# Predictions of a model fitted to DFT (not simulated directly)

The (22$\bar{3}$) facet of C$_2$CaFe (Cc) was studied in ML-r²SCAN, where its electron work function equals 3.01 eV.